Machine-learning estimates, not calculations

We ran ML-estimated HSE06 on substitutional Sr on the Hf site directly beside the Fe_i defect in HfO2 in Pca21 (remark: shallow levels aren't counted) and found that its ε(0/-1) − E_V is 3.07 eV.